Typical value at room temperature, ML-estimated direct band gap of Y2Se3: 3.2 eV